Estimates, from a fitted model

# ML-estimated Debye temperature θ_D [K]; ML-estimated volume modulus [GPa]; ML-estimated formation enthalpy [eV/atom]; ML-estimated thermal conductivity [W/(m K)]
HIr: 320 262 0.15 49.9
Mo5GeSi2: 530 240 -0.34 14.2
Lu-Rh-Au compound LuRh4Au: 280 196 -0.42 20.0
Pb0.87Ag0.13Se: 160 48.6 -0.45 0.51
P5Pd: 400 82 -0.26 9.2
niobium rhenium phosphide (NbReP): 340 256 -0.70 11.4
GeOs3B2: 370 321 -0.16 18.0
Gd3Si2Te3I3O16: 290 69 -2.3 1.53
O0.8Rh0.2: 300 30.6 -0.40 7.6
Pd3CN2: 240 126 0.19 11.6
Ca-Zn compound CaZn4 (I4/mmm, No. 139): 310 60 -0.24 51
Pd-Bi-Au compound Pd4Bi4Au3 (Pm, No. 6): 160 100 -0.22 15.6
Si0.23Te0.77: 150 18.1 -0.11 1.30
Zn3Sn2: 240 57 -0.02 29.7
lead strontium sulfide (Pb0.82Sr0.18S): 210 51 -0.8 0.88
potassium palladium sulfide (KPd2S2) (I4/mmm, No. 139): 220 44.0 -0.69 5.7